Values estimated by a neural network for possibly hypothetical materials (not first-principles results).

We ran ML-r²SCAN on TaGe2 on InAs(001) and found that its interfacial energy σ is 1.17 J/m2.